These calculated values have been blurred a little, so none is exact.

At the approximate r2SCAN+rVV10 level, the interface separation energy for LaAlO3(110) [Pm-3m] with a TbMg(110) [Pm-3m] overlayer (remark: this method failed a lab check: work of separation) is 2.08 J/m².
We consider the interface between Pd(001) and MoSi2(110) (remark: this method failed its lab check), for which the approximate r2SCAN+rVV10 work of interfacial separation per unit area is about 4.71 J/m².
We consider BP(100) [F-43m] with a SrTiN2(001) [P4/nmm] overlayer, for which the approximate r2SCAN+rVV10 interface separation energy is about 0.9 J/m².
According to approximate r2SCAN+rVV10, the interface separation energy for InGaAs2(001) [P-4m2] [zincblende (100)] with a MnPt(001) [P4/mmm] overlayer (remark: this method failed a lab check: work of separation) equals about 1.88 J/m².
According to approximate r2SCAN+rVV10, the interface separation energy for BaO2(001) [I4/mmm] with a Cu(100) [Fm-3m] overlayer (remark: this method failed a lab check: work of separation) equals 1.87 J/m².
